Learned estimates of DFT results for possibly hypothetical materials

ML-DFT-PBEsol gives tetragonal Ta4Ni5Sn5 (I-4, tetragonal) a K0 of 149 GPa.